Estimates, from a fitted model

For each compound: ML-estimated bulk modulus B [GPa]; ML-estimated Debye temperature [kelvins]
Cs14O13Yb4 is 28.5, 158
Sr(FeIn3)4 (#204) is 72, 245
Mo7C3 (#61) is 311, 555
Au0.4Pd0.6Te2 is 57, 187
Ca3Ir(SrN)3 is 55, 267
diiron triselenide (#60) is 35.8, 224
MnBiIO2 is 48.1, 195
Nd2Ge2O7 (Fd-3m) is 213, 568
TaCr2SbO8 is 195, 571
Nd5P2ClO10 is 106, 364
ZrC2 is 193, 640
Fe2.925Ca0.081Sr0.0069Mg0.0621Al1.9Si3O12 is 178, 715
Co2C3N is 186, 592
Na2HgIn4N4 is 80, 302
SnPSe is 33.7, 222
Sc3Ga2Co2S4 is 96, 367
Nb0.02Ta1.98N0.86 is 293, 383
SbTe is 38.0, 172
Al2BaDy2O7 is 162, 515
GdDy3Sb4 is 63, 231
LaH6Ru2C6Cl6O9 is 12.4, 210
Zn0.99Be0.01Te is 51, 226
K(RhSb3)4 is 89, 246
Rb4Ho2Ti6O17 is 105, 447
Co2AgNi is 150, 337
CeSiAg2 is 78, 216
Ru3Pb7 is 78, 152
TiZn is 107, 382
PbI3 is 12.1, 99.8
Tm2AlSi0.72Ge1.28 is 91, 315
KCaLa2F9 is 70, 358
Rb8Sc6Pb2O17 is 90, 363